# Estimates from a network trained on simulations for real and hypothetical materials (not first-principles results)

When Si0.1875Ge0.8125/Si0.78125Ge0.21875 on Ge(110) is calculated with ML-HSE06 + SOC (remark: this method failed a lab check), the ΔEc (second layer relative to the first layer) is -0.33 eV.

When the Ga0.625Al0.375As/Ga0.6875In0.3125P heterojunction on AlP0.9375Sb0.0625(001) is calculated with ML-HSE06 + SOC (remark: this method failed a lab check), the ΔEc (second layer relative to the first layer) is 0.01 eV.

We ran ML-HSE06 + SOC on In0.125Ga0.875As0.1875Sb0.8125/InP on In0.125Al0.875Sb(001) (remark: this method failed a lab check) and found that its ΔEc (second layer relative to the first layer) is -0.08 eV.

When the GaP/AlP0.6875As0.3125 heterojunction on GaAs(001) is calculated with ML-HSE06 + SOC (remark: this method failed a lab check), the ΔEc (second layer relative to the first layer) is -0.23 eV.

We ran ML-HSE06 + SOC on In0.1875Ga0.8125As/Al0.375Ga0.625As on In0.1875Al0.8125P(001) (remark: this method failed a lab check) and found that its ΔEc (second layer relative to the first layer) is 0.41 eV.

When the Al0.0625Ga0.9375As0.1875Sb0.8125/In0.5Al0.1875Ga0.3125As heterojunction on GaAs(001) is calculated with ML-HSE06 + SOC (remark: this method failed a lab check), the ΔEc (second layer relative to the first layer) is -0.39 eV.

We ran ML-HSE06 + SOC on InAs0.625P0.375/In0.8125Ga0.1875P on AlP0.3125Sb0.6875(110) (remark: this method failed a lab check) and found that its ΔEc (second layer relative to the first layer) is 0.15 eV.

When In0.75Al0.0625Ga0.1875P/InP on InP(001) is calculated with ML-HSE06 + SOC (remark: this method failed a lab check), the ΔEc (second layer relative to the first layer) is -0.12 eV.

We ran ML-HSE06 + SOC on AlAs/In0.6875Ga0.3125As on InP(001) (remark: this method failed a lab check) and found that its ΔEc (second layer relative to the first layer) is -0.73 eV.

When the GaAs/AlSb heterojunction on InP(001) is calculated with ML-HSE06 + SOC (remark: this method failed a lab check), the ΔEc (second layer relative to the first layer) is 0.63 eV.

When the Cd0.75Mg0.25S0.3125Se0.625Te0.0625/Al0.75In0.25Sb heterojunction on InP(001) is calculated with ML-HSE06 + SOC (remark: this method failed a lab check), the ΔEc (second layer relative to the first layer) is 0.77 eV.

When Hg0.3125Zn0.4375Cd0.25S/In0.375Ga0.625As0.5P0.5 on InP(110) is calculated with ML-HSE06 + SOC (remark: this method failed a lab check), the ΔEc (second layer relative to the first layer) is 0.25 eV.

When the ZnO/Al0.75In0.25N heterojunction on Al0.5Ga0.5N(10−10) is calculated with ML-HSE06 + SOC (remark: this method failed a lab check), the ΔEc (second layer relative to the first layer) is 0.39 eV.

We ran ML-HSE06 + SOC on Al0.75Ga0.25As0.4375P0.5625/Al0.375Ga0.625P on AlP(001) (remark: this method failed a lab check) and found that its ΔEc (second layer relative to the first layer) is 0.18 eV.

When the In0.5Al0.125Ga0.375As0.125Sb0.875/In0.875Al0.125As0.125Sb0.875 heterojunction on In0.5Al0.125Ga0.375As0.125Sb0.875(001) is calculated with ML-HSE06 + SOC (remark: this method failed a lab check), the ΔEc (second layer relative to the first layer) is 0.00 eV.

We ran ML-HSE06 + SOC on the Ge0.5625Si0.4375/Ge0.0625Si0.9375 heterojunction on GaAs(001) (remark: this method failed a lab check) and found that its ΔEc (second layer relative to the first layer) is -0.44 eV.

We ran ML-HSE06 + SOC on In0.25Ga0.75As/InP on GaAs(001) (remark: this method failed a lab check) and found that its ΔEc (second layer relative to the first layer) is 0.10 eV.

When InAs/In0.1875Al0.6875Ga0.125As on GaAs(001) is calculated with ML-HSE06 + SOC (remark: this method failed a lab check), the ΔEc (second layer relative to the first layer) is 0.90 eV.

We ran ML-HSE06 + SOC on the Al0.125In0.875As/InP0.875As0.125 heterojunction on GaAs(001) (remark: this method failed a lab check) and found that its ΔEc (second layer relative to the first layer) is 0.22 eV.

When the Si0.0625Ge0.84375Sn0.09375/Si heterojunction on Ge(110) is calculated with ML-HSE06 + SOC (remark: this method failed a lab check), the ΔEc (second layer relative to the first layer) is -0.34 eV.

We ran ML-HSE06 + SOC on the Ge0.53125Si0.46875/Si0.0625Ge0.84375Sn0.09375 heterojunction on Ge(001) (remark: this method failed a lab check) and found that its ΔEc (second layer relative to the first layer) is 0.30 eV.

We ran ML-HSE06 + SOC on InAs0.3125P0.6875/AlSb on InAs(001) (remark: this method failed a lab check) and found that its ΔEc (second layer relative to the first layer) is 1.07 eV.

We ran ML-HSE06 + SOC on AlAs0.5625Sb0.4375/GaAs0.0625Sb0.9375 on GaSb(001) (remark: this method failed a lab check) and found that its ΔEc (second layer relative to the first layer) is -0.14 eV.

We ran ML-HSE06 + SOC on the Zn0.9375Hg0.0625Se/AlP0.875As0.125 heterojunction on GaP(001) (remark: this method failed a lab check) and found that its ΔEc (second layer relative to the first layer) is -0.25 eV.